Estimates for ideal, clean interfaces

Fd-3m Bi2Ru2O7(100) on Cmcm Gd3NbO7(010)
functional: ML-predicted r2SCAN+rVV10
remark: this method failed a lab check: work of separation
work of separation: 1.79 J/m²

I4/mmm TiH2(101) on Fm-3m LiBr(110)
functional: ML-predicted r2SCAN+rVV10
remark: this method failed a lab check: work of separation
work of separation: 0.32 J/m²

Pm-3n V₃Sb(111) on top of Fm-3m LaH₂(111)
functional: ML-predicted r2SCAN+rVV10
work of separation: 2.47 J/m²

I4/mmm TiAl₃(001) on top of Pm-3m ScPt₃(110)
functional: ML-predicted r2SCAN+rVV10
work of separation: 5.03 J/m²

I-43d Y2C3(100) on Im-3m Ta(100)
functional: ML-predicted r2SCAN+rVV10
work of separation: 2.96 J/m²

C2/c Ta₆S(001) on top of Fd-3m Ge(111)
functional: ML-predicted r2SCAN+rVV10
remark: this method failed a lab check: work of separation
work of separation: 3.37 J/m²

Re(0001) coating on WSi₂(110) (molybdenum disilicide structure)
functional: ML-predicted r2SCAN+rVV10
remark: this method has passed no lab check, and failed one on pairs that react
work of separation: 4.78 J/m²

Cmcm Y₃Ge₄(001) on top of I-42m Cu₂ZnGeS₄(001)
functional: ML-predicted r2SCAN+rVV10
remark: this method failed a lab check: work of separation
work of separation: 1.67 J/m²

Im-3m Nb(110) on top of Pnma Ru₂Si(001)
functional: ML-predicted r2SCAN+rVV10
work of separation: 4.92 J/m²

I4/mmm MoSi₂(001) on top of R-3m NaYS₂(10-14)
functional: ML-predicted r2SCAN+rVV10
remark: this method failed a lab check: work of separation
work of separation: 0.74 J/m²

I4/mcm Ir₃Si(101) on top of P6₃/mmc Tl(0001)
functional: ML-predicted r2SCAN+rVV10
work of separation: 2.18 J/m²

P6₃/mmc WB₂(10-12) on top of P-3m1 Ag₂F(10-10)
functional: ML-predicted r2SCAN+rVV10
work of separation: 2.16 J/m²

Cmc2₁ WP₂(111) on top of Pm-3m TmTl(111)
functional: ML-predicted r2SCAN+rVV10
work of separation: 2.84 J/m²

Pna21 ZnGeN2(010) on I-4 Cu2ZnSnS4(100)
functional: ML-predicted r2SCAN+rVV10
work of separation: 0.92 J/m²

Pnma Ir₂Si(001) on top of Pnma Ca₃AsN(100)
functional: ML-predicted r2SCAN+rVV10
remark: this method failed a lab check: work of separation
work of separation: 2.02 J/m²

Fm-3m Cu(111) on top of I4/mmm NbGa₃(001)
functional: ML-predicted r2SCAN+rVV10
work of separation: 3.01 J/m²

Fm-3m YH₂(111) on top of P6₃/mmc Sm(0001)
functional: ML-predicted r2SCAN+rVV10
work of separation: 1.83 J/m²

Im-3m Ta(110) on top of Fm-3m BaS(100)
functional: ML-predicted r2SCAN+rVV10
remark: this method failed a lab check: work of separation
work of separation: 1.3 J/m²

Pm-3m ScRh₃(100) on top of P4/nmm WO₃(001)
functional: ML-predicted r2SCAN+rVV10
remark: this method failed a lab check: work of separation
work of separation: 1.93 J/m²

Fm-3m LuS(100) on top of P6/mmm Li₃N(10-10)
functional: ML-predicted r2SCAN+rVV10
remark: this method failed a lab check: work of separation
work of separation: 1.37 J/m²

P2₁/c Ca₃WO₆(10-1) on top of Fd-3m ZnGa₂O₄(110)
functional: ML-predicted r2SCAN+rVV10
work of separation: 2.42 J/m²

I4/mmm KAgO(101) on top of Fm-3m BaF₂(110)
functional: ML-predicted r2SCAN+rVV10
work of separation: 0.51 J/m²

Pm-3m TmTl(111) on top of P-3m1 CaMg₂Bi₂(10-11)
functional: ML-predicted r2SCAN+rVV10
remark: this method failed a lab check: work of separation
work of separation: 1.14 J/m²

Fd-3m ScNi2(110) on Pm-3m PrMg(110)
functional: ML-predicted r2SCAN+rVV10
work of separation: 3 J/m²